These calculated values have been blurred a little, so none is exact

Formula & Symmetry & System & Method & Result \\
\hline
monoclinic HfO2 & P21/c & interstitial Cu atom directly beside Lu on the Hf sublattice & approximate HSE06 & binding energy for Lu_Hf(-1) + Cu_i(+3) → Lu_Hf–Cu_i(+2) 1.12 eV \\
α-Al2O3 & - & F at a site normally held by O with C at a site normally held by O as its nearest neighbour & approximate HSE06 & (+2/+1) level measured from the valence band maximum 2.4 eV \\